crystal	symmetry	system	method	remark	result
rhombohedral Zn5Se4S	No. 160	-	ML-r²SCAN	without LO-TO splitting	highest Γ-point phonon frequency 311 cm^-1
LaAlxSc1−xO3 (x = 0.25)/LaInO3 heterojunction grown on SrSnO3(001)	-	-	an ML model of a dielectric-dependent hybrid with spin–orbit coupling	this method failed a lab check	conduction band offset E_c(LaInO3) − E_c(LaAl0.25Sc0.75O3) -1.16 eV
BaHfxTi1−xO3 (x = 0.25)/SrxPb1−xZrO3 (x = 0.5) heterojunction grown on SrZrO3(001)	-	-	an ML model of a dielectric-dependent hybrid with spin–orbit coupling	this method failed a lab check	conduction band offset E_c(Sr0.5Pb0.5ZrO3) − E_c(BaHf0.25Ti0.75O3) 1.64 eV
orthorhombic Ac4La3YSi8	No. 71	-	ML-r²SCAN	-	bulk modulus B_0 67 GPa
tetragonal ZnFe5Te18O43	No. 126	-	ML-HSE	-	electronic dielectric constant 4.64
LiSrIn4	Immm	(012) surface	ML-r²SCAN	-	work function φ 3.56 eV
monoclinic AgYCr2O8	No. 12	-	ML-r²SCAN	-	hole effective mass m_p* 5.1 m_0
monolayer SnSe on Zn(10-10)	-	-	ML-r2SCAN+rVV10	-	energy per unit area to separate the interface into unrelaxed slabs 0.57 J m⁻²
rhombohedral Sn3Hg2S2	No. 166	(10-17) slab	ML-r²SCAN	-	E_surf 0.23 J m⁻²
P6/mmm FeSn(0001) on P4/mmm TiAl(101)	-	-	ML-r2SCAN+rVV10	this method failed a lab check	work per unit area to separate the interface into two free surfaces 3.66 J m⁻²
SnI2O6	Pbcn	-	ML-r2SCAN+rVV10	-	enthalpy of formation -0.78 eV/atom
orthorhombic TmAcO3	No. 62	at 300 K	ML-r²SCAN	-	isotope-pure lattice thermal conductivity (LTC) 2.62 W/(m·K)